Machine-learning estimates, not calculations

compound & symmetry & case & method & remark & depth of the +2/+1 level below the CBM [eV] \\
\hline
monoclinic HfO2 & P21/c & substitutional C on the Hf site and a single H interstitial side by side & ML-predicted HSE06 & shallow levels aren't counted & 5.28 \\